Machine-learning estimates for known or invented materials (not first-principles results).

## amorphous Co88Ge12 oxide
ML-r2SCAN+rVV10 results
remark: a learned potential made the glass
Young's modulus of elasticity: 102 GPa

## B2 IrZr, (211) slab
ML-r²SCAN results
electron work function: 3.61 eV